ML-r2SCAN meta-GGA gives the GaAs (001)/AuAl₂ interface an interface energy of 0.94 J/m².
ML-r2SCAN meta-GGA gives the CdS (0001̄)/Ca₂In interface an interface energy of -2.66 J/m².
ML-r2SCAN meta-GGA gives ScPt3 on CdS(0001) an interface energy of 0.45 J/m².
ML-r2SCAN meta-GGA gives the BeTe (001)/Ni interface an interface energy of 1.35 J/m².
ML-r2SCAN meta-GGA gives Ni3Ge on BAs(001) an interface energy of 1.06 J/m².
ML-r2SCAN meta-GGA predicts that the Si (111)/MoP interface has an interface energy of 1.27 J/m².
ML-r2SCAN meta-GGA gives the Si (001)/PdCu interface an interface energy of -1.13 J/m².
ML-r2SCAN meta-GGA gives the AlP (001)/CoSn₂ interface an interface energy of 0.88 J/m².
ML-r2SCAN meta-GGA gives RhIn on Si(110), with segregated S an interface energy of -0.10 J/m².
ML-r2SCAN meta-GGA gives the InGaP₂ (001)/MgGa₂ interface an interface energy of 0.29 J/m².
ML-r2SCAN meta-GGA gives the ZnO (101̄0)/PdSb interface an interface energy of 1.18 J/m².
ML-r2SCAN meta-GGA predicts that the ZnTe (001)/Zn interface has an interface energy of 0.64 J/m².